Calculated results with some random noise added

Compound	Symmetry	System	Method	Remark	Result
Hf1 O2	Pca2<sub>1</sub>	vacancy-H pair (V<sub>Hf</sub>–H<sub>i</sub>)	approximate DFT-HSE06	v_Hf(-4) may not be converged; v_Hf can rearrange into a lower defect	binding energy E<sub>b</sub> ((V<sub>Hf</sub>–H<sub>i</sub>)<sup>3-</sup> from V<sub>Hf</sub><sup>4-</sup> + H<sub>i</sub><sup>+</sup>, energy cost of separating the pair) 2.42 eV
monoclinic ZrO<sub>2</sub>	-	Al-F pair (Al<sub>Zr</sub>–F<sub>i</sub>)	approximate DFT-HSE06	Al_Zr–F_i(0) can rearrange into a lower defect; Al_Zr–F_i can rearrange into a lower defect; the host may rearrange around F_i(0); F_i can rearrange into a lower defect	binding energy E<sub>b</sub> ((Al<sub>Zr</sub>–F<sub>i</sub>)<sup>0</sup> from Al<sub>Zr</sub><sup>0</sup> + F<sub>i</sub><sup>0</sup>, energy cost of separating the pair) 2.11 eV
wurtzite GaN	P63mc	Ge on Ga's site next to a vacancy of N	approximate DFT-HSE06	-	trap level E<sub>t</sub> − E<sub>v</sub> (+/0) 2.47 eV
rhombohedral LaAlO<sub>3</sub>	-	N-Sr pair (N<sub>O</sub>–Sr<sub>La</sub>)	approximate DFT-HSE06	the host may rearrange around N_O–Sr_La(+1)	trap level E<sub>t</sub> − E<sub>v</sub> (+/-) 1.55 eV
quartz (SiO<sub>2</sub>)	P3<sub>2</sub>21	Ge-Na pair (Ge<sub>Si</sub>–Na<sub>i</sub>)	approximate DFT-HSE06	-	binding energy E<sub>b</sub> (Fermi level in the middle of the gap, energy cost of separating the pair) 0.2 eV
HfZrO4	Pc	Al on Zr's site next to Y on Hf's site, an ordered alloy	approximate DFT-HSE06	-	binding energy E<sub>b</sub> (neutral defects, energy cost of separating the pair) 1.22 eV